Surrogate-model predictions

formula, space group, system, method, result
HfO2, Pca21, "Fe on Hf's site next to interstitial vanadium (V, which isn't a vacancy)", ML-predicted DFT-HSE06, association energy (energy cost of separating the pair) for neutral defects 4.44 eV
"Hf0.5Zr0.5O2 in hafnia's polar orthorhombic form, with Hf and Zr in alternate (001) planes", -, C substituting for Zr in the first coordination shell of As occupying one Hf site, surrogate HSE06, pair binding energy for a Fermi level at the host's own trapped hole's level 0.63 eV
alpha-quartz GeO2, -, 1NN complex of one Fe atom in place of a host Ge atom with Hf at a site normally held by Ge, ML-HSE06, binding energy (positive if they attract) (Fe_Ge(0) + Hf_Ge(0) → Fe_Ge–Hf_Ge(0)) 0.3 eV
monoclinic ZrO2, -, complex of a single Cl atom replacing O and Hf occupying one Zr site at nearest-neighbour separation, ML-estimated HSE06, binding energy (positive if they attract) (Cl_O(+1) + Hf_Zr(0) → Cl_O–Hf_Zr(+1)) 0 eV
theta-Al2O3, -, N on O's site next to Nb on Al's site, ML-predicted HSE06, binding energy of the pair in charge state -1 0.32 eV
"crystalline InGaZnO4, with Ga and Zn ordered in rows", -, Be_Zn-Zn_Ga complex, ML-estimated HSE06, binding energy with pair and constituents neutral 0.25 eV
hexagonal La2O3, -, Ti replacing a La atom beside Ge in place of one La atom, estimated HSE06, complex binding energy for total charge +2 0.37 eV
h-BN, P63/mmc, S substituting for N next to Zn substituting for B, ML-estimated HSE06, "energy lowering upon pairing, S_N(+1) + Zn_B(-1) → S_N–Zn_B(0) 1.77 eV"
α-quartz SiO2, -, P on Si's site next to interstitial K, ML-HSE06, fixed-charge binding energy for P_Si(-1) + K_i(-1) → P_Si–K_i(-2) 0.51 eV
wurtzite ZnO, P63mc, nearest-neighbour pair of Cl at a site normally held by O and the Se-on-O substitution, ML-predicted HSE06, binding energy (positive if they attract) (Cl_O(+1) + Se_O(0) → Cl_O–Se_O(+1)) -0.04 eV
hexagonal GaN, -, nearest-neighbor pair of an iron atom at an interstitial site and a germanium atom occupying a gallium site, ML-HSE06, binding energy (positive if they attract) (Ge_Ga(+1) + Fe_i(+1) → Ge_Ga–Fe_i(+2)) -0.55 eV
wurtzite AlN, -, one As atom in place of a host N atom and substitutional Zn on the Al site side by side, ML-predicted HSE06, fixed-charge binding energy for As_N(+1) + Zn_Al(0) → As_N–Zn_Al(+1) 1.8 eV
diamond, -, single Cu interstitial in the first coordination shell of the Si-on-C substitution, surrogate HSE06, pair binding energy (Si_C(0) + Cu_i(+1) → Si_C–Cu_i(+1)) 0.09 eV
β-Si3N4, -, K substituting for Si paired with Zn in place of one Si atom, estimated HSE06, defect-pair binding energy for K_Si(-1) + Zn_Si(-2) → K_Si–Zn_Si(-3) -0.19 eV
4H-SiC, -, complex of the Ni interstitial and one Cr atom in an interstitial position at nearest-neighbour separation, ML-estimated HSE06, "energy lowering upon pairing, Cr_i(+1) + Ni_i(0) → Cr_i–Ni_i(+1) 0.78 eV"
orthorhombic Si2N2O, -, complex of iodine on the oxygen site and an In_Si substitution, ML-predicted HSE06, energy released by the reaction I_O(+1) + In_Si(0) → I_O–In_Si(+1) 1.81 eV
rutile SnO2, -, Ga replacing an O atom next to I on the O site, ML-HSE06, Fermi-level-dependent binding energy at mid-gap -0.23 eV
bulk 2H-WSe2, -, Al_W-Cr_i pair, surrogate HSE06, stabilization energy of the pair in Al_W(-2) + Cr_i(+1) → Al_W–Cr_i(-1) 2.43 eV
2H-MoS2, P63/mmc, Ag-on-Mo substitution directly beside Zn on the Mo sublattice, surrogate HSE06, binding energy for all-neutral constituents 0.92 eV
β-Ga2O3, -, first-neighbour pair formed by one Ba atom in place of a host Ga atom and Ti occupying one Ga site, ML-estimated HSE06, pair binding energy for a Fermi level at mid-gap 0.72 eV
diamond cubic elemental silicon, -, complex formed by an interstitial oxygen atom and an interstitial vanadium atom, ML-DFT-HSE06, binding energy (positive if they attract) (between neutral defects) 0.66 eV
wurtzite BeO, P63mc, La on Be's site next to Li on Be's site, surrogate HSE06, binding energy (positive if they attract) (La_Be(+2) + Li_Be(0) → La_Be–Li_Be(+2)) 0.66 eV
zinc-blende GaAs, F-43m, Mn_Ga-O_As pair, ML-predicted HSE06, pair binding energy (Mn_Ga(-1) + O_As(+1) → Mn_Ga–O_As(0)) 0.94 eV